Values estimated by a neural network for materials that may not exist:

Calculations on NaBrF2 (P63/mmc) with ML-DFT (r2SCAN) yield a mh* (ab plane) of 2.84 m_e.
Calculations on BaCoLi2O8V2 (P-3) with ML-r2SCAN+U yield a mh* (ab plane) of 4.4 m_e.
Calculations on Ba4OPSb (I4mm) with ML-r2SCAN+rVV10 yield a mh* (ab plane) of 0.33 m_e.
Calculations on ordered MgTe0.25S0.75 (R3m) with ML-r2SCAN+rVV10 yield a mh* (ab plane) of 0.54 m_e.
With ML-r2SCAN+U, we obtain for AlF6Nb (I4/mmm) a mh* (ab plane) of 5.8 m_e.
Calculations on SrInIO6 (P42nm) with ML-DFT (r2SCAN) yield a mh* (ab plane) of 3.5 m_e.
With ML-r2SCAN+rVV10, we obtain for BaKSb (P63/mmc) a mh* (ab plane) of 0.93 m_e.
With ML-DFT (r2SCAN), we obtain for B6O12Ra2Sr (R-3c) a mh* (ab plane) of 2.47 m_e.